Surrogate-model predictions

Calculations on C2/c Cu6Sn5(100) on R-3 Mo3Te4(11-20) with ML-r2SCAN+rVV10 yield an ideal work of separation of 0.96 J/m^2.
With ML-r2SCAN+rVV10, we obtain for the hexagonal Ta2GaC(0001)/hexagonal Pd2Si(11-21) interface an ideal work of separation of 4.3 J/m^2.
Calculations on the orthorhombic CoB(001)/rhombohedral Al2O3(01-12) interface with ML-r2SCAN+rVV10 (remark: this method failed a lab check: work of separation) yield an ideal work of separation of 1.66 J/m^2.
With ML-r2SCAN+rVV10, we obtain for the cubic TbHg(111)/cubic LaZn(100) interface an ideal work of separation of 2.22 J/m^2.
With ML-r2SCAN+rVV10, we obtain for the rock-salt HoAs(100)/rock-salt PaAs(100) interface an ideal work of separation of 2.01 J/m^2.
With ML-r2SCAN+rVV10, we obtain for the hexagonal AuSn(10-10)/tetragonal Hf3Ge2(100) interface an ideal work of separation of 2.59 J/m^2.
Calculations on the bcc Na(110)/cubic CsBr(110) interface with ML-r2SCAN+rVV10 (remark: this method failed a lab check: work of separation) yield an ideal work of separation of 0.2 J/m^2.
Calculations on the rhombohedral B13C2(01-15)/cubic Ir(100) interface with ML-r2SCAN+rVV10 yield an ideal work of separation of 4.89 J/m^2.
Calculations on I4/mmm Rb2HgO2(001) on Fm-3m PrN(100) with ML-r2SCAN+rVV10 yield an ideal work of separation of 0.36 J/m^2.
Calculations on the cubic Pd3Sn(111)/TiSi2(001) (Fddd) interface with ML-r2SCAN+rVV10 yield an ideal work of separation of 3.22 J/m^2.
With ML-r2SCAN+rVV10, we obtain for the hexagonal Ta4AlC3(0001)/cubic ThN(100) interface an ideal work of separation of 2.47 J/m^2.
Calculations on the fluorite-type PtIn2(111)/rhombohedral AgInO2(01-12) interface with ML-r2SCAN+rVV10 (remark: this method failed a lab check: work of separation) yield an ideal work of separation of 1.02 J/m^2.
Calculations on the cubic LaTe(100)/orthorhombic CaSO4(010) interface with ML-r2SCAN+rVV10 (remark: this method failed a lab check: work of separation) yield an ideal work of separation of 0.38 J/m^2.
With ML-r2SCAN+rVV10, we obtain for the hexagonal TaB2(10-11)/delafossite PtCoO2(11-20) interface an ideal work of separation of 2.41 J/m^2.
Calculations on the cubic CoSi(110)/cubic ZnS(110) interface with ML-r2SCAN+rVV10 (remark: this method failed a lab check: work of separation) yield an ideal work of separation of 0.93 J/m^2.
Calculations on the tetragonal FePd(001)/rhombohedral InF3(10-14) interface with ML-r2SCAN+rVV10 (remark: this method failed a lab check: work of separation) yield an ideal work of separation of 2.44 J/m^2.
Calculations on the antifluorite Rh2P(110)/cubic LaCd(111) interface with ML-r2SCAN+rVV10 yield an ideal work of separation of 3.08 J/m^2.
Calculations on the orthorhombic LaRh(010)/hexagonal YB2(10-10) interface with ML-r2SCAN+rVV10 yield an ideal work of separation of 3.57 J/m^2.
Calculations on the B2 VTc(110)/monoclinic CuAl(001) interface with ML-r2SCAN+rVV10 yield an ideal work of separation of 3.99 J/m^2.
With ML-r2SCAN+rVV10, we obtain for the cubic SrMnO3(100)/tetragonal TmOI(001) interface an ideal work of separation of 0.52 J/m^2.
With ML-r2SCAN+rVV10, we obtain for the tetragonal ZrAl3(001)/L12 VIr3(111) interface an ideal work of separation of 4.71 J/m^2.
With ML-r2SCAN+rVV10, we obtain for the cubic AgBr(110)/rhombohedral Al2O3(0001) interface an ideal work of separation of 0.94 J/m^2.
Calculations on the monoclinic NbAs2(20-1)/tetragonal Nb3B2(111) interface with ML-r2SCAN+rVV10 yield an ideal work of separation of 3.86 J/m^2.
With ML-r2SCAN+rVV10, we obtain for R-3m Ti8C5(0001) on Fm-3m Ni(111) an ideal work of separation of 5.19 J/m^2.